MoSe1.2O0.8: ML-estimated band gap energy = 1.1 eV
Fe1.15Cr0.85O3: ML-estimated band gap energy = 1.5 eV
YCs2LiCl5.92O0.08 (Fm-3m): ML-estimated band gap energy = 7.6 eV
Nd1.3Tb0.7O3: ML-estimated band gap energy = 4.4 eV
SbV4S8: ML-estimated band gap energy = 0.76 eV
Cs12Sr9In8As18: ML-estimated band gap energy = 2.3 eV
Cu1.8S0.3O0.7: ML-estimated band gap energy = 1.9 eV
Y0.5La1.5O3: ML-estimated band gap energy = 5.2 eV
ZnS0.4O0.6: ML-estimated band gap energy = 2.8 eV
Sr3Bi4S9: ML-estimated band gap energy = 1.1 eV
VPSe: ML-estimated band gap energy = 0.65 eV
MgTi2(AsO5)2: ML-estimated band gap energy = 3.0 eV